Task: estimate the ML-r²SCAN+rVV10 result for the (02-21) surface of CsTh2As3 (P-3m1).
Answer: surface energy per unit area 0.73 J m-2

Q: What does ML-r²SCAN+rVV10 with HSE06 band edges give for α-Co2Si (100) on top of tetragonal SrAu2O4 (110) (remark: this method failed a lab check)?
A: The n-type barrier height is 1.24 eV.

Task: estimate the ML-DD-RSH-CAM result for interstitial H in MgMoN2 (P63/mmc) (remark: further charges may be stable).
Answer: donor level (+/0) above Ev 1.00 eV

Q: What does ML-r²SCAN give for a (001)-oriented surface of Ca4V4O11 (#5)?
A: The ionization potential (IP) is 2.88 eV.

Q: What does ML-r²SCAN give for BaTi7P14O51 (#185) (for T = 300 K)?
A: The lattice contribution to thermal conductivity in the isotopically pure limit is 1.22 W m⁻¹ K⁻¹.

Q: What does ML-r²SCAN+rVV10 give for GaSn3 (P42/mnm)?
A: The E_form is 0.14 eV atom⁻¹.

Task: estimate the ML-r²SCAN with HSE06 band edges result for an In-on-Hg substitution (In_Hg) in Cu2HgGeS4 (#31) (remark: further charges may be stable).
Answer: donor level (+/0) above Ev 1.17 eV

Q: What does ML-r²SCAN give for a crystalline BeCr gate electrode on amorphous alumina (remark: a learned potential made the glass; this method failed a lab check)?
A: The WF_eff is 4.10 eV.

Q: What does ML-DD-RSH-CAM give for a Hf-on-Mg substitution (Hf_Mg) in CuMg2GaSe4 (#121) (remark: further charges may be stable)?
A: The donor level (+/0) above Ev is 2.63 eV.

Q: What does ML-r²SCAN+rVV10 give for CaGaAlSe4 (P4/nbm)?
A: The E_form is -1.28 eV atom⁻¹.

Task: estimate the ML model of a learned potential result for glassy Ge–Sb–Te–Se (29 at.% Ge, 18 at.% Sb, 26 at.% Te and 27 at.% Se).
Answer: mass density (ρ) 5.26 g/cc

Q: What does ML-r²SCAN+rVV10 give for the (0001) surface of CsYW2O8 (P-3m1)?
A: The ionization potential (IP) is 6.80 eV.

Task: estimate the ML-r²SCAN result for Ba3Pd2Co2 (#71).
Answer: bulk modulus B0 37.0 GPa

Q: What does ML-r²SCAN give for a neutral Br monovacancy (V_Br) in CaZr4Br5 (#166) (under bromine-rich conditions)?
A: The ΔEf is 3.30 eV.

Task: estimate the ML-r²SCAN+rVV10 with HSE06 band edges result for CuZn(110) on SrO(110) (rock salt structure).
Answer: n-type barrier height 1.69 eV

Q: What does ML-r²SCAN+rVV10 give for Ti8H26O4Pt2 (P-1)?
A: The predicted energy band gap is 0.00 eV.